Machine-learning estimates, not calculations

{"compound": "monoclinic HfO2", "space_group": "P21/c", "system": "B on Hf's site next to Fe on Hf's site", "method": "ML-predicted HSE06", "complex binding energy (positive if bound) for (B_Hf-Fe_Hf)′′′′ from B_Hf′′ + Fe_Hf′′ [eV]": -0.35}